Estimates, from a fitted model

For each compound: ML-estimated bulk modulus B [GPa]; ML-estimated volume per atom [Å³]; ML-estimated melting temperature [kelvins]; ML-estimated thermal conductivity [W/(cm K)]; ML-estimated formation energy [eV/atom]
NiO₂ is 75, 9.76, 1279, 0.61, -0.77
Rh₀.₁₈Ru₀.₈₂ is 302, 13.58, 2323, 0.9, 0.00
TiP1.53V0.47O7 [Pa-3] is 75, 13.40, 1398, 0.035, -2.71
NiMoC₂ is 272, 9.50, 1851, 0.27, -0.05
NaAl0.8Cu0.2Ge is 40.3, 21.7, 938, 0.028, -0.23
Sr₄PdS₆ is 56, 24.2, 1546, 0.014, -1.83
Cr₂Al₀.₉Si₀.₁ is 153, 12.75, 1672, 0.10, -0.13
Na₀.₉Si₂Ag₀.₁CrO₆ is 132, 10.58, 1741, 0.046, -2.80
ZnH2S2 [P-3m1] is 20.1, 17.24, 712, 0.033, -0.51
Ti2Al2O7 is 155, 11.16, 1810, 0.045, -3.32
Mn₂.₂₃Mg₀.₂Fe₀.₄₇Ca₀.₁₂Al₁.₉₈Si₃O₁₂ is 178, 9.85, 1693, 0.042, -2.95
Pt₃S is 170, 15.74, 1294, 0.11, -0.12
orthorhombic In₂N₃ [Pnnm] is 138, 13.64, 1272, 0.16, 0.19
Hf6P5 is 158, 17.31, 2500, 0.11, -1.34
TaCrS₄ is 47.6, 18.54, 1504, 0.054, -1.04
RuS₃ is 105, 16.27, 1277, 0.12, -0.56
Fe2BiCrO6 [Cmc21] is 133, 11.81, 1517, 0.029, -1.72
Zn₀.₉₇Cu₀.₀₃S is 75, 19.71, 1822, 0.12, -1.03
AlGe₂HO₆ is 72, 11.07, 1299, 0.054, -2.21
BaGa₂Ge₂ is 54, 23.4, 1080, 0.13, -0.46
Zr₀.₄Nb₀.₆C₀.₉₄ is 263, 11.77, 3473, 0.36, -0.91
Br4Cl2HgO6 [Pnma] is 13.0, 21.8, 328, 0.0073, -0.20
Ti2.48Ni2Sn0.52 [P42/mnm] is 152, 14.65, 1575, 0.08, -0.45
CuSb2 is 71, 22.9, 763, 0.26, -0.03
Al₀.₅₅Fe₀.₄₅HO₂ is 143, 8.31, 1255, 0.061, -2.06
BaTeS₀.₁₈O₂.₈₂ is 44.9, 18.73, 1325, 0.012, -2.15
Ho₂Ni₇P₄ is 171, 13.15, 1688, 0.14, -0.91
Na₀.₈₄₂₈Cu₃N₀.₁₃₇₂O₀.₀₅ is 82, 14.37, 1037, 0.48, 0.03
K₀.₈₉₃Cu₀.₀₅₇Pd₂Se₂ is 38.7, 22.5, 1007, 0.029, -0.61
YbBr₆ is 9.6, 34.7, 473, 0.0071, -1.12
Rb3Ga13 is 40.7, 23.5, 747, 0.27, -0.19
PbTi is 86, 21.4, 1353, 0.048, -0.19